Estimated by a model fitted to DFT

At the ML-estimated HSE06 level, the first-neighbour pair formed by C substituting for Si and the Zn_Si substitutional defect in 4H-SiC shows a complex binding energy for total charge 0 of 0.36 eV.
According to ML-predicted HSE06, the Fe_Ga-Sn_Ga pair in zinc-blende GaAs has a binding energy (positive if they attract) (Fe_Ga(-1) + Sn_Ga(+1) → Fe_Ga–Sn_Ga(0)) of 0.32 eV.
According to surrogate HSE06, Si at an interstitial site paired with a single C interstitial at nearest-neighbour distance in silicon has a binding energy at E_F = the valence band's top of 2.2 eV.
According to estimated HSE06, the B-on-Ga substitution next to one O atom in an interstitial position in beta-Ga2O3 has a defect-pair binding energy for B_Ga(+1) + O_i(+1) → B_Ga–O_i(+2) of 0.94 eV.
According to ML-estimated HSE06, a nearest-neighbor pair of an In_Sc substitution and B substituting for Sc in bixbyite Sc2O3 has a neutral-state association energy of 0.22 eV.
At the ML-HSE06 level, the Zn_Zr-Cu_i pair in monoclinic ZrO2 shows a binding energy (positive if they attract) (between neutral defects) of 6.49 eV.
According to ML-predicted HSE06, the 1NN complex of one F atom in an interstitial position with Sr substituting for In in crystalline InGaZnO4, with Ga and Zn ordered in rows has an energy released by the reaction Sr_In(0) + F_i(0) → Sr_In–F_i(0) of 1.14 eV.
At the estimated HSE06 level, F occupying one O site directly beside a single Nb atom replacing Al in α-Al2O3 (R-3c) shows a reaction energy gain for F_O(+1) + Nb_Al(-2) → F_O–Nb_Al(-1) of 1.88 eV.
At the surrogate HSE06 level, the Si_Hf substitutional defect as a nearest neighbour of substitutional Ag on the Hf site in HfZrO4 (Pc) (an ordered alloy) shows a pair binding energy for a Fermi level at the conduction band's bottom of -0.32 eV.
At the surrogate HSE06 level, interstitial Li paired with the Cl interstitial at nearest-neighbour distance in rhombohedral LaAlO3 shows a binding energy (positive if they attract) (Cl_i(0) + Li_i(+1) → Cl_i–Li_i(+1)) of 0.3 eV.
According to ML-HSE06, one H atom in an interstitial position with the Cd-on-In substitution as its nearest neighbour in bixbyite In2O3 has a binding energy (positive if they attract) (Cd_In(-1) + H_i(+1) → Cd_In–H_i(0)) of 0.73 eV.
According to surrogate HSE06, Te substituting for O next to interstitial N in polar orthorhombic HfO2 has a complex binding energy, Te_O(-2) + N_i(-1) → Te_O–N_i(-3) of 0.4 eV.
At the ML-estimated HSE06 level, the nearest-neighbour pair of an interstitial Mn atom and one O atom in place of a host C atom in diamond shows a stabilization energy of the pair in O_C(-1) + Mn_i(0) → O_C–Mn_i(-1) of 5.73 eV.
At the ML-estimated HSE06 level, substitutional S on the Si sublattice next to a Be interstitial in SiGe, ordered as zinc blende (the real alloy is random) shows a fixed-charge binding energy for S_Si(+2) + Be_i(0) → S_Si–Be_i(+2) of 0.49 eV.
At the ML-HSE06 level, the In_Zn-Si_Te pair in zinc-blende ZnTe shows a binding energy of the +1 complex of 0.33 eV.
According to ML-predicted HSE06, bromine substituting for oxygen paired with a K_Si substitution in zircon-type HfSiO4 has a neutral-state association energy of 6.93 eV.